Fm-3m platinum(111)/P-4m2 Si3Ge(112) [diamond structure (110)] interface
functional: ML-r2SCAN+rVV10 with HSE06 band edges
remark: this method failed a lab check
Schottky barrier height for electrons: 0.48 eV

Fm-3m Al(111) on C2/c Li3TaO4(010)
functional: ML-r2SCAN+rVV10 with HSE06 band edges
remark: this method failed a lab check
Schottky barrier height for electrons: 1.20 eV

P63/mmc NiSb(10-10) on I-42m Cu2ZnGeS4(001)
functional: ML-r2SCAN+rVV10 with HSE06 band edges
remark: this method failed a lab check
Schottky barrier height for electrons: 0.96 eV

Fm-3m Co2FeAl(110) on P42/mnm GeO2(110)
functional: ML-r2SCAN+rVV10 with HSE06 band edges
remark: this method failed a lab check
Schottky barrier height for electrons: 0.57 eV

P6_3/mmc titanium(10-10)/R-3c indium fluoride (01-12) interface
functional: ML-r2SCAN+rVV10 with HSE06 band edges
remark: this method failed a lab check
Schottky barrier height for electrons: 0.05 eV

P6_3/mmc hafnium(0001)/F-43m titanium nickel tin (110) interface, lattice match 2
functional: ML-r2SCAN+rVV10 with HSE06 band edges
remark: this method failed a lab check
Schottky barrier height for electrons: 0.03 eV

P6_3/mmc Ti2AlN(0001)/P3_221 CaIr2P2(10-10) interface
functional: ML-r2SCAN+rVV10 with HSE06 band edges
remark: this method failed a lab check
Schottky barrier height for electrons: 0.48 eV

P213 PtAl(110) on P21/c La2SiO5(010)
functional: ML-r2SCAN+rVV10 with HSE06 band edges
remark: this method failed a lab check
Schottky barrier height for electrons: 2.29 eV